tetragonal MgPH [P4/nmm, No. 129], 300 K; ML-r2SCAN; κ_L (isotopically pure): 6.8 W m-1 K-1
amorphous Al49Si46Ta5 oxide; ML-r2SCAN (remark: a learned potential made the glass); formation energy E_f: -2.99 eV/atom
cubic LaAl3P4 [P-43m, No. 215], P_La defect; ML-DD-RSH-CAM (remark: further charges may be stable); charge-state transition level (0/1-) referenced to the VBM: 1.69 eV
hexagonal Ba3(BO3)As [P63/mmc, No. 194], O_As defect; ML-r²SCAN with HSE06 band edges (remark: further charges may be stable); charge-state transition level (1+/0) referenced to the VBM: 1.31 eV
hexagonal SrCuSn [P-6m2, No. 187], (11-22) slab; ML-r2SCAN; WF: 3.35 eV
monoclinic KOsBeH7 [C2, No. 5]; ML-r2SCAN; predicted band gap: 3.92 eV
cubic C18H32O22Y2 [P213, No. 198]; ML-r²SCAN+rVV10; electron effective mass: 18.3 m_e
NaTi2SO6 [Fddd]; ML-r²SCAN+U; electron effective mass: 3.4 m_e
a-HfO2–SiO2–ZrO2 (92 mol% HfO2, 4 mol% SiO2, 4 mol% ZrO2); ML-r²SCAN with HSE06's shift (remark: a learned potential made the glass; this method failed a lab check); predicted Tauc gap energy E_T: 5.47 eV
monoclinic SrCa2F7 [Cm, No. 8]; ML-HSE06; predicted band gap: 2.59 eV
monoclinic BePO2N [Cm, No. 8]; ML-r2SCAN; ε_∞: 3.13
orthorhombic LiNi2Y [Cmm2, No. 35]; ML-r2SCAN; bulk resistivity at room temperature: 25.6 μΩ-cm
a-Ge23S77 (at.%); ML-r²SCAN with HSE06's shift (remark: a learned potential made the glass; this method failed a lab check); predicted Tauc gap energy E_T: 2.43 eV
orthorhombic Rh3Co [Pmmn, No. 59], (001) slab; ML-r2SCAN; specific surface energy: 2.31 J m-2
ML MoTe2 contacted by Sn(101); ML-r²SCAN+rVV10; work per unit area to rigidly separate the interface: 0.40 J m-2
trigonal Y3Th6W3C8N5 [P-31m, No. 162]; ML-r²SCAN, quasi-harmonic to first order; direction-averaged linear expansion coefficient α_L(300 K) computed with the r2SCAN functional: 6.3 10⁻⁶/K
FeSi-type PtGa, (100) slab; ML-r2SCAN; energy of adsorption of CH3 (r²SCAN meta-GGA): 0.67 eV
monoclinic ordered Sr0.4Ca0.6F2 [C2/m, No. 12], O_F defect; ML-HSE06 (remark: further charges may be stable); charge-state transition level (1+/0) referenced to the VBM: 1.77 eV
tetragonal Ta5RhPt4 [P4/mmm, No. 123], (001) slab; ML-r2SCAN; specific surface energy: 2.56 J m-2
hexagonal AcGa2 [P6/mmm, No. 191], (10-11) slab; ML-r2SCAN; specific surface energy: 0.96 J m-2
Rb2PtCl4 [P4/mmm], Rb migration by the interstitial mechanism, charge: 1, path: the easiest; ML-HSE06 on a learned potential's paths; E_m: 0.46 eV
wurtzite-derived Mg2PN3, Sc_Mg defect; ML-r²SCAN with HSE06 band edges (remark: further charges may be stable); charge-state transition level (1+/0) referenced to the VBM: 3.97 eV
amorphous Al82Hf13Si5 oxynitride with 21% N; ML-r²SCAN with HSE06's shift (remark: a learned potential made the glass; this method failed a lab check); predicted Tauc gap energy E_T: 4.82 eV
amorphous Ge45As11Sb33Te11; ML-r²SCAN+D3 (remark: a learned potential made the glass); formation energy E_f: 0.03 eV/atom